Rough figures, taken from calculations and perturbed at random

Vacancy-assisted Cu on Au sites (with V_Au) in Au (space group Fm-3m) (fcc) was studied in approximate r2SCAN, where its migration barrier (in all three dimensions) equals 0.94 eV. Within approximate HSE06, the +2 state of interstitial Ni atoms in TiO2 (anatase, unpaired electrons: 2) is found to have a rate-limiting migration barrier (in all three dimensions) of 0.57 eV. Within approximate r2SCAN, vacancy-mediated Al_Ti (V_Ti partner) in TiN (space group Fm-3m) (rock-salt) (remark: The lowest form has the vacancy as far from the guest as the definition allows, so they may repel, and be kept together only by the definition) is found to have a migration enthalpy (in all three dimensions) of 3.94 eV. Within approximate r2SCAN, C migration by the interstitial mechanism in ZnSe (space group F-43m) (zinc-blende, charge +2) is found to have a migration barrier (in all three dimensions) of 0.59 eV. Within approximate HSE06, C_O + V_O complex in the 0 charge state in GeO2 (space group P3121) (α-quartz, unpaired electrons: 2) is found to have a long-range migration barrier (in all three dimensions) of 2.76 eV. The Al_La-V_La pair with charge -3 in La2O3 (space group P-3m1) (hexagonal) was studied in approximate r2SCAN (remark: The lowest form's or the saddle's largest moves, in the smaller cell and then in HSE06, add up to over 0.8 Å, so HSE06's value is less sure), where its diffusion barrier (within the (0 0 1) plane) equals 1.39 eV. Within approximate r2SCAN, Hf in interstitial configuration in charge state +4 in Y3Al5O12 (space group Ia-3d) (garnet) (remark: r2SCAN's barrier changed by -0.31 eV from the smaller supercell to the larger, so it may not be converged in the cell's size; In r2SCAN a form with the displaced host atom further from the guest, or the host further rearranged, lies up to 0.2 eV below the lowest compact form) is found to have a hopping barrier for long-range diffusion (in all three dimensions) of 2.04 eV. Within approximate r2SCAN, the +4 state of Zr interstitial in hafnon, HfSiO4 is found to have a diffusion barrier (along [0 0 1]) of 1 eV. Within approximate r2SCAN, F interstitial, q = -1 in 3C-SiC (remark: At the lowest form or the saddle a carrier is only weakly bound, and spreads over much of the supercell; At the highest saddle the closed shell isn't the lowest electronic state) is found to have a hopping barrier for long-range diffusion (in all three dimensions) of 2.09 eV. Interstitial W in the 0 charge state in zinc-blende GaP was studied in approximate r2SCAN (remark: If the spin changes on the way, to 2 unpaired electrons, the barrier in r2SCAN in the smaller cell could be as low as 2.00 eV; If the spin changes on the way, to 4 unpaired electrons, the barrier in r2SCAN could be as low as 1.76 eV; If the spin changes on the way, to 4 unpaired electrons, the barrier in HSE06 could be as low as 1.84 eV), where its migration enthalpy (in all three dimensions) equals 2.08 eV. The +4 state of diffusing Sn interstitials in rock-salt MgO was studied in approximate r2SCAN, where its migration energy (in all three dimensions) equals 3.6 eV. Within approximate r2SCAN, Zn_i, q = 0 in rhombohedral YOF is found to have a hopping barrier for long-range diffusion (within the (0 0 1) plane) of 1.29 eV. Within approximate HSE06, Li_int [+1] in BAs (space group F-43m) (zinc-blende) is found to have a diffusion barrier (in all three dimensions) of 1.37 eV. Ag on Ti moving with a neighbouring V_Ti in Ti (hcp) was studied in approximate r2SCAN, where its migration enthalpy (within the (0 0 1) plane) equals 0.59 eV. Ar atom at an interstitial site [0] in AlN (wurtzite) was studied in approximate HSE06 (remark: r2SCAN's barrier changed by +0.46 eV from the smaller supercell to the larger, so it may not be converged in the cell's size), where its diffusion barrier (within the (0 0 1) plane) equals 1.28 eV. Interstitial W carrying total charge +4 in In2O3 (space group Ia-3) (bixbyite) was studied in approximate HSE06 (remark: In r2SCAN a form with the displaced host atom further from the guest, or the host further rearranged, lies up to 1.2 eV below the lowest compact form; If the spin changes on the way, to 2 unpaired electrons, the barrier in r2SCAN could be as low as 1.58 eV; If the spin changes on the way, to 2 unpaired electrons, the barrier in HSE06 could be as low as 1.50 eV), where its migration barrier (in all three dimensions) equals 2.24 eV. Within approximate r2SCAN, migration of interstitial helium in Si3N4 (space group P63/m) (β-phase, charge 0) is found to have an activation energy for migration (along [0 0 1]) of 0.12 eV. Within approximate HSE06, Hf migration by the vacancy mechanism in BN (space group F-43m) (zinc-blende, on B's site, paired with a vacancy of B, charge -2) is found to have a migration barrier (in all three dimensions) of 5.6 eV. Within approximate r2SCAN, interstitially diffusing Cr carrying total charge +3 in HfO2 (monoclinic, unpaired electrons: 3) is found to have a kinetic barrier to long-range diffusion (along [1 0 1]) of 2.73 eV. Within approximate HSE06, Mn in interstitial configuration carrying total charge +2 in WSe2 (space group P63/mmc) (bulk 2H, unpaired electrons: 5) is found to have a rate-limiting migration barrier (within the (0 0 1) plane) of 0.63 eV. Mobile interstitial Ti, q = +1 in WS2 (space group P63/mmc) (bulk 2H, unpaired electrons: 3) was studied in approximate r2SCAN, where its migration barrier (within the (0 0 1) plane) equals 0.97 eV. Interstitial Pd atoms carrying total charge 0 in bixbyite Y2O3 was studied in approximate HSE06, where its migration barrier (in all three dimensions) equals 0.79 eV. Within approximate HSE06, Pd_i [0] in LiTaO3 (space group R3c) (rhombohedral) (remark: In r2SCAN a form with the displaced host atom further from the guest, or the host further rearranged, lies up to 0.4 eV below the lowest compact form) is found to have an energy barrier for diffusion (excluding formation) (within the (0 0 1) plane) of 0.48 eV. The +1 state of mobile interstitial Au in InGaAs2 (space group P-4m2) (ordered zinc-blende) was studied in approximate r2SCAN, where its activation energy for migration (within the (0 0 1) plane) equals 0.52 eV.